Surrogate-model predictions

{"compound": "L12 ThRh3 (110)/tetragonal Cu2ZnSiTe4 (110) junction", "method": "ML-predicted r2SCAN+rVV10", "remark": "this method failed a lab check: work of separation", "ideal work of separation [J/m^2]": 2.52}
{"compound": "orthorhombic Co2Si (100)/tetragonal Hf3Ge2 (100) junction", "method": "ML-predicted r2SCAN+rVV10", "ideal work of separation [J/m^2]": 5.53}
{"compound": "orthorhombic YSi (001)/hexagonal ZnO (10-10) junction", "method": "ML-predicted r2SCAN+rVV10", "remark": "this method failed a lab check: work of separation", "ideal work of separation [J/m^2]": 2.39}
{"compound": "tetragonal FePt (001)/orthorhombic SrH2 (001) junction", "method": "ML-predicted r2SCAN+rVV10", "remark": "this method failed a lab check: work of separation", "ideal work of separation [J/m^2]": 1.64}
{"compound": "tetragonal AlInP2 (001) [zincblende (100)]/cubic BaSnO3 (100) junction", "method": "ML-predicted r2SCAN+rVV10", "ideal work of separation [J/m^2]": 1.39}
{"compound": "fcc Cu (111)/hexagonal Be (10-11) junction", "method": "ML-predicted r2SCAN+rVV10", "ideal work of separation [J/m^2]": 3.8}
{"compound": "tetragonal NbTe4 (110)/monoclinic MgV2O6 (10-1) junction", "method": "ML-predicted r2SCAN+rVV10", "remark": "this method failed a lab check: work of separation", "ideal work of separation [J/m^2]": 0.35}
{"compound": "L12 NbRh3 (100)/hexagonal Nb3Te4 (10-10) junction", "method": "ML-predicted r2SCAN+rVV10", "ideal work of separation [J/m^2]": 2.4}
{"compound": "cubic AuZn (110)/cubic YP (100) junction", "method": "ML-predicted r2SCAN+rVV10", "ideal work of separation [J/m^2]": 1.31}
{"compound": "Pm-3m RuAl(110) on Fm-3m Pt(100)", "method": "ML-predicted r2SCAN+rVV10", "ideal work of separation [J/m^2]": 4.71}
{"compound": "hexagonal Ta2GaC (0001)/cubic YB12 (111) junction", "method": "ML-predicted r2SCAN+rVV10", "ideal work of separation [J/m^2]": 8.09}
{"compound": "fcc Ni (110)/tetragonal YPO4 (110) junction", "method": "ML-predicted r2SCAN+rVV10", "remark": "this method failed a lab check: work of separation", "ideal work of separation [J/m^2]": 1.01}
{"compound": "I4/m Nb5Te4(100) on P4132 Nb3Al2C(100)", "method": "ML-predicted r2SCAN+rVV10", "ideal work of separation [J/m^2]": 1.63}
{"compound": "tetragonal CuAl2 (110)/orthorhombic Sr3Sn2O7 (100) junction", "method": "ML-predicted r2SCAN+rVV10", "remark": "this method failed a lab check: work of separation", "ideal work of separation [J/m^2]": 1.52}
{"compound": "tetragonal MoSi2 (001)/thortveitite-type In2Si2O7 (010) junction", "method": "ML-predicted r2SCAN+rVV10", "remark": "this method failed a lab check: work of separation", "ideal work of separation [J/m^2]": 2.53}
{"compound": "Cmcm ZrSi2(010) on Cmcm CrB(010)", "method": "ML-predicted r2SCAN+rVV10", "ideal work of separation [J/m^2]": 4.81}
{"compound": "cubic YP (100)/cubic YPt3 (110) junction", "method": "ML-predicted r2SCAN+rVV10", "ideal work of separation [J/m^2]": 3.16}
{"compound": "orthorhombic Ru4Si3 (001)/tetragonal Zr3GeO8 (101) junction", "method": "ML-predicted r2SCAN+rVV10", "remark": "this method failed a lab check: work of separation", "ideal work of separation [J/m^2]": 1.91}
{"compound": "W (110) on PbWO4 (001)", "method": "ML-predicted r2SCAN+rVV10", "remark": "this method failed a lab check: a work of adhesion's change between two substrates", "ideal work of separation [J/m^2]": 1.4}
{"compound": "L12 Ni3Si (111)/cubic MgAg (111) junction", "method": "ML-predicted r2SCAN+rVV10", "ideal work of separation [J/m^2]": 2.62}
{"compound": "C2/m Pt3Si(110) on Fd-3m LaRh2(111)", "method": "ML-predicted r2SCAN+rVV10", "ideal work of separation [J/m^2]": 3.48}
{"compound": "orthorhombic Ru5Si3 (010)/half-Heusler YNiSb (110) junction", "method": "ML-predicted r2SCAN+rVV10", "remark": "this method failed a lab check: work of separation", "ideal work of separation [J/m^2]": 2.89}
{"compound": "cubic GaP (100)/kesterite Cu2ZnSnS4 (001) junction", "method": "ML-predicted r2SCAN+rVV10", "ideal work of separation [J/m^2]": 1.55}
{"compound": "hexagonal TiB2 (0001)/4H SiC (10-10) junction", "method": "ML-predicted r2SCAN+rVV10", "remark": "this method failed a lab check: work of separation", "ideal work of separation [J/m^2]": 4.9}